Q: What does ML-r²SCAN give for Sc₉Ti₃N₁₃ (No. 146) (remark: without LO-TO splitting)?
A: The highest optical phonon frequency at Γ is 716 cm^-1.

Q: What does ML-r²SCAN give for a neutral Ca vacancy in CaPt2Ga2 (P21/c) (Ca-rich)?
A: The energy of formation is 3.49 eV.

Task: estimate the ML-r²SCAN result for the (110) surface of MgSc2Fe15 (F-43m).
Answer: surface energy γ 2.12 J m⁻²

Task: estimate the ML-r²SCAN result for Ca₄PdCu₃ (No. 25).
Answer: predicted energy band gap 0.00 eV

Task: estimate the ML-HSE06 result for a hydrogen interstitial in AsVO₅ (No. 14) (remark: further charges may be stable).
Answer: (0/+) defect level above the top of the valence band 2.18 eV

Task: estimate the ML-r²SCAN result for the (110) surface of Sr3Ca2Cu (Immm).
Answer: surface energy γ 0.42 J m⁻²

Task: estimate the ML-r²SCAN+rVV10 result for YPdPtAs₂(102̄) (No. 14).
Answer: surface energy γ 1.08 J m⁻²

Q: What does ML-r²SCAN+rVV10 give for In(101) bonded to LiNbO₃(112̄0) (lithium niobate type) (remark: this method failed a lab check)?
A: The work of separation W_sep is 0.46 J m⁻².

Task: estimate the ML-r²SCAN+rVV10 result for a-Nb₀.₆₆Zr₀.₃₄O₀.₈N₁.₀₂ (remark: a learned potential made the glass).
Answer: volumetric mass density 5.39 g/cm³

Task: estimate the ML-r²SCAN+rVV10 result for Tl₂TcBr₄F₂ (No. 12).
Answer: hole effective mass mp* 2.08 m0

Task: estimate the ML-r²SCAN+U and HSE06 result for ReGeMo₈O₂₅ (No. 5).
Answer: electronic contribution to the dielectric constant 6.03

Task: estimate the ML-r²SCAN result for Na₂Ag₂CdI₆ (No. 12).
Answer: hole effective mass mp* 1.09 m0